Wherever a method is named below, the value is a machine-learned estimate of what it would give, not a calculation or measurement. Some random noise has been added.

Estimated association energy (positive = bound) for neutral defects for a vacancy–arsenic defect pair (V(O)–As(Ga)) in beta-Ga₂O₃ (C2/m) (surrogate HSE06): about 0.7 eV.
Surrogate r²SCAN+rVV10 predicts the relaxed interfacial work of separation for Ag(111)/Ta-terminated TaB2(0001) with 5.2 Ti atoms per square nanometre between film and substrate (remark: this method has passed no lab check, and failed one on pairs that react) to be 3.8 J/m2.
The short answer is that the surrogate HSE06 binding energy E_b for neutral pair from neutral constituents (isolated defects minus complex) for the Re–P complex (Re_Si–P_Ge) in zinc-blende Si0.5Ge0.5 (ordered alloy) is about 2.4 eV.
For a pair made of Si-site Ru and interstitial Li (Ru_Si–Liᵢ) in zinc-blende Si₀.₅Ge₀.₅ (long-range-ordered alloy), the surrogate HSE06 binding energy (positive if they attract) (between neutral defects) is about 1.6 eV.
With the surrogate HSE06 functional, the association energy (neutral defects, energy cost of separating the pair) for Te on P's site next to interstitial H in zinc-blende GaP (F-43m) works out to 0.7 eV.
Within surrogate HSE06, the sequential binding energy (energy with which the preformed neutral cluster holds one further neutral interstitial) for interstitial Mo held at a vacancy with one As on neighbouring lattice sites in diamond-cubic germanium comes to 2.97 eV.
Entry for a vacancy of Ga next to La on Ga's site in β-Ga2O3 (C2/m): surrogate HSE06 binding energy (positive if they attract) (between neutral defects) = 2.4 eV.
